Surrogate-model predictions

{"formula": "ZB InP", "case": "defect pair of niobium at the indium position and a phosphorus-on-indium antisite defect", "xc": "ML-HSE06", "binding energy E_b (> 0 is attractive) for neutral defects [eV]": 0.48}
{"formula": "MgO", "sg": "Fm-3m", "case": "Y migration by the vacancy mechanism, rock-salt, on Mg's site, paired with a vacancy of Mg, charge -1", "xc": "ML-predicted r2SCAN", "migration barrier [eV]": 2.81}
{"formula": "corundum (Al₂O₃)", "case": "defect pair of cadmium at the aluminum position and iron at the aluminum position", "xc": "ML-predicted HSE06", "binding energy E_b (> 0 is attractive) for neutral defects [eV]": 0.83}
{"formula": "4H-CSi", "case": "defect pair of aluminum at the silicon position and palladium at the carbon position", "xc": "estimated HSE06", "binding energy E_b (> 0 is attractive) for neutral defects [eV]": 2.12}
{"formula": "AlAs", "sg": "F-43m", "case": "C migration by the vacancy mechanism, zinc-blende, on As's site, paired with a vacancy of As, charge -2", "xc": "surrogate r2SCAN", "migration barrier [eV]": 2.94}
{"formula": "monoclinic ordered Hf₀.₅Zr₀.₅O₂", "sg": "Pc, no. 7", "case": "defect pair of silver at the zirconium position and titanium at the hafnium position, an ordered alloy", "xc": "ML-predicted HSE06", "binding energy E_b (> 0 is attractive) for neutral defects [eV]": 0.38}
{"formula": "β-N₄Si₃", "case": "defect pair of a nitrogen-on-silicon antisite defect and oxygen at the nitrogen position", "xc": "estimated HSE06", "remark": "shallow levels aren't counted", "charge-state transition level (-1/-2) referenced to the VBM [eV]": 3.83}
{"formula": "β-Ga₂O₃", "sg": "C2/m, no. 12", "case": "defect pair of interstitial fluorine and interstitial hydrogen", "xc": "ML-HSE06", "binding energy E_b (> 0 is attractive) for Fᵢ′ + Hᵢ• -> (Fᵢ–Hᵢ)× [eV]": 0.97}
{"formula": "A-type La₂O₃", "case": "defect pair of titanium at the lanthanum position and interstitial fluorine", "xc": "surrogate HSE06", "binding energy E_b (> 0 is attractive) for Ti_La• + Fᵢ′ -> (Ti_La–Fᵢ)× [eV]": 0.58}
{"formula": "monoclinic HfO2", "sg": "P21/c", "case": "In on Hf's site next to Nb on Hf's site", "xc": "ML-HSE06", "binding energy E_b (> 0 is attractive) for In_Hf′ + Nb_Hf′ -> (In_Hf–Nb_Hf)′′ [eV]": -0.16}
{"formula": "hafnon (HfO₄Si)", "case": "defect pair of lanthanum at the hafnium position and yttrium at the hafnium position", "xc": "estimated HSE06", "binding energy E_b (> 0 is attractive) for Fermi energy at the valence band edge [eV]": 0.09}
{"formula": "tetragonal O₂Ti", "sg": "P4₂/mnm, no. 136", "case": "interstitial iron (Feᵢ) diffusion, rutile, q = +3", "xc": "ML-r2SCAN", "migration barrier [eV]": 1.07}